A fitted model's guesses for materials that may not exist (not simulated directly):

When the (11-20) surface plane of trigonal Al2Ga2FeSb2Se (P3m1) is calculated with ML-RPBE, the adsorption energy of H by RPBE is -0.09 eV. We ran an ML model of the study of adsorption in HSE06+D4 (starting from r²SCAN's structures) on the (104) surface plane of tetragonal YIr2Ga2 (I4/mmm) and found that its adsorption energy of H by HSE06+D4 is -0.88 eV. When the (110) surface plane of orthorhombic Be4ZrN4 (Cmcm) (from the bulk band edges) is calculated with ML-DFT-HSE06, the ionization potential is 5.57 eV. When monoclinic Cd7Cl12 (P2/m) is calculated with ML-r²SCAN+rVV10, the predicted band gap is 2.22 eV. When the (1-12) surface plane of triclinic CaGdFeWO6 (P1) is calculated with ML-r²SCAN+U+rVV10, the surface energy is 1.34 J/m². We ran ML-r²SCAN+rVV10 on the (12-1) surface of Sr2CuO3 (P1) and found that its ionization potential is 3.46 eV. We ran ML-DFT-r2SCAN on orthorhombic AcSbO2Se (Cmcm) and found that its energy of formation is -2.30 eV per atom. When a V_Mg center in monoclinic Mg2TiPtAu4O8 (P2/m) is calculated with ML-r²SCAN with HSE06 band edges (remark: further charges may be stable), the transition level above valence band (+1/0) is 0.01 eV.